| formula | space group | functional | mean electron effective mass [electron masses] |
|---|---|---|---|
| HgBeO2 | Pna21 | ML-r2SCAN+rVV10 | 0.31 |